Machine-learning estimates, not calculations

formula & space group & case & theory & result \\
\hline
sapphire (Al2O3) & - & interstitial oxygen beside substitutional arsenic on the aluminum sublattice & ML-HSE06 & binding energy (positive if they attract) (Fermi level at mid-gap) 2.22 eV \\
zinc-blende SiGe & - & complex of Be substituting for Ge and a F_Si substitution, an ordered alloy & ML-estimated HSE06 & energy gain upon Be_Ge(-2) + F_Si(+1) → Be_Ge–F_Si(-1) 1.58 eV \\
2H-AlN & - & interstitial hydrogen beside substitutional niobium on the aluminum sublattice & surrogate HSE06 & association energy for Nb_Al(0) + H_i(-1) → Nb_Al–H_i(-1) 0.79 eV \\
4H-SiC & - & complex of bismuth at a silicon site and a H_i interstitial & surrogate HSE06 & binding energy of the pair in charge state +2 -0.29 eV \\
baddeleyite (ZrO2) & - & Nb on Zr's site next to P on Zr's site & ML-HSE06 & energy lowering upon pairing, Nb_Zr(0) + P_Zr(-1) → Nb_Zr–P_Zr(-1) 0.19 eV \\
wurtzite ZnO & - & nearest-neighbor pair of Ti replacing a Zn atom and substitutional Li on the Zn sublattice & ML-predicted HSE06 & binding energy for Li_Zn(-1) + Ti_Zn(+2) → Li_Zn–Ti_Zn(+1) 1.12 eV \\
rock-salt MgO & - & Li on Mg's site next to interstitial K & estimated HSE06 & Fermi-level-dependent binding energy at the conduction band's bottom 0.8 eV \\
molybdenite (MoS2) & P63/mmc & I substituting for S next to substitutional La on the Mo site & ML-predicted HSE06 & association energy for I_S(+1) + La_Mo(-1) → I_S–La_Mo(0) 0.49 eV \\